{"compound": "Hf2Nb2SnC3", "space_group": "Pmma, no. 51", "system": "neutral carbon vacancy defect (Vac_C), C-rich", "method": "ML-r2SCAN", "formation energy E_f [eV]": 1.57}
{"compound": "Sr6Ca2SO7", "space_group": "Cmm2", "method": "ML-PBEsol", "estimated bandgap energy [eV]": 2.77}
{"compound": "InAlP (12.5% In)/Cd0.4375Mg0.5625S0.375Se0.625 heterojunction on InP(001)", "method": "ML-HSE06+SOC", "remark": "this method failed a lab check", "E_v(In0.125Al0.875P) - E_v(Cd0.4375Mg0.5625S0.375Se0.625) [eV]": 0.94}
{"compound": "FeOF", "space_group": "P4_2/m, no. 84", "method": "ML-HSE06", "high-frequency dielectric constant ε_∞": 3.97}